formula  theory  remark  work of separation [J/m²]
rhombohedral Zr3O(0001)/Mn3S2(10-11) [R32] interface  ML-r2SCAN+rVV10  this method failed a lab check  2.90
trigonal MgCl2(0001)/orthorhombic ScAlO3(110) interface  ML-r2SCAN+rVV10  this method failed a lab check  0.28
orthorhombic Zn2SnO4(001) [spinel (100)]/tetragonal PrSF(001) interface  ML-r2SCAN+rVV10  this method failed a lab check  1.13
orthorhombic Ru5Si3(010)/cubic LaMg(110) interface  ML-r2SCAN+rVV10  this method failed a lab check  3.46
tetragonal Sn(110)/hexagonal Nb2AlC(0001) interface, lattice match 2  ML-r2SCAN+rVV10  this method failed a lab check  3.32
tetragonal Nb5Si3(100)/cubic TbHg(111) interface, lattice match 2  ML-r2SCAN+rVV10  this method failed a lab check  3.08
cubic TiC(100)/rhombohedral YOF(0001) interface, lattice match 2  ML-r2SCAN+rVV10  this method failed a lab check  0.45
Fm-3m RbBr(110) on Fm-3m Ni(111)  ML-r2SCAN+rVV10  this method failed a lab check  0.66
cubic HoMg(110)/trigonal BaMg2As2(0001) interface, lattice match 2  ML-r2SCAN+rVV10  this method failed a lab check  1.30
P-6m2 NbN(10-12) on P63cm YInO3(10-10)  ML-r2SCAN+rVV10  this method failed a lab check  3.19
F-43m ZrCoBi(100) on Fm-3m TiN(100), fit 2  ML-r2SCAN+rVV10  this method failed a lab check  1.86
trigonal Pr2O2Se(0001)/cubic SrS(100) interface  ML-r2SCAN+rVV10  this method failed a lab check  0.62
Fm-3m TiN(100) on Fm-3m Cu(110), fit 4  ML-r2SCAN+rVV10  this method failed a lab check  1.79
R-3c InF3(01-12) on Fd-3m MgIn2S4(100)  ML-r2SCAN+rVV10  this method failed a lab check  1.26
cubic NdZn(110)/trigonal Ge2As2Te5(0001) interface  ML-r2SCAN+rVV10  this method failed a lab check  1.58
Cmcm La3TaO7(100) on P2/c Lu2WO6(100)  ML-r2SCAN+rVV10  this method failed a lab check  2.12
Pnnm RuP2(010) on F-43m LiZnN(110)  ML-r2SCAN+rVV10  this method failed a lab check  1.63
hexagonal TaSi2(0001)/rhombohedral B6As(10-11) interface  ML-r2SCAN+rVV10  this method failed a lab check  3.24
hexagonal Si3N4(10-10)/trigonal SnSe2(0001) interface  ML-r2SCAN+rVV10  this method failed a lab check  0.66
trigonal SnS2(0001)/cubic Cu2O(110) interface  ML-r2SCAN+rVV10  this method failed a lab check  0.82
cubic TbHg(100)/hexagonal AlN(10-10) interface  ML-r2SCAN+rVV10  this method failed a lab check  2.44
Pm-3m LuMg(100) on P-4m2 InGaP2(112) [zincblende (110)]  ML-r2SCAN+rVV10  this method failed a lab check  2.77
orthorhombic Hf3AlN(010)/cubic SrTiO3(110) interface  ML-r2SCAN+rVV10  this method failed a lab check  2.90
orthorhombic Pd3S(001)/cubic PbSe(100) interface  ML-r2SCAN+rVV10  this method failed a lab check  1.47